1. BiBr (space group C2/m), (31-2) surface: ML-r2SCAN+D4 surface formation energy 0.2 J m-2
2. Li3Rh2PuS6 (space group C2/m, No. 12), manganese atom occupying a rhodium lattice site: ML-HSE06 (remark: further charges may be stable) (1+/0) donor level above the valence band 0.3 eV
3. In0.125Ga0.875N/Al0.875Ga0.125N on ZnO(0001): ML-HSE06 + spin-orbit coupling (remark: this method failed a lab check) E_c(Al0.875Ga0.125N) - E_c(In0.125Ga0.875N) 1.4 eV
4. Ta5Sb4/ZnS (110) metal-semiconductor junction: ML-r2SCAN with HSE06 band edges (remark: this method failed a lab check) electron barrier height 1.5 eV
5. Ni4B3/GaN (0001) metal-semiconductor junction: ML-r2SCAN energy per unit interface area 1.8 J m-2
6. MgIn2SiAs4 (space group Pmn2_1, No. 31): ML-r2SCAN elastic shear modulus 30 GPa
7. Ga2V3Co (space group R-3m), (02-21) surface: ML-RPBE energy of sulfur adsorption with the revised Perdew–Burke–Ernzerhof (RPBE) functional -2.7 eV
8. Ca5CdO6 (space group C2/m): ML-r2SCAN+rVV10, averaged at 300 K direction-averaged hole mass 2.4 m₀
9. MgPSe (space group P21/c), Mg vacancy: ML-r2SCAN with HSE06 band edges (remark: further charges may be stable) (1+/0) donor level above the valence band 0.3 eV
10. Pd5GeBi2 (space group P4/mmm): ML-r2SCAN+rVV10 plasma frequency ω_p 5.1 eV
11. amorphous Ta50Mo29Si14Ca7 oxide: ML-r2SCAN with HSE06's shift (remark: a learned potential made the glass; this method failed a lab check) estimated optical band gap E_g from the Tauc plot 4.2 eV
12. Y2ZnS4 (space group Pnma, No. 62): ML-r2SCAN hole effective mass m_h* 0.9 m₀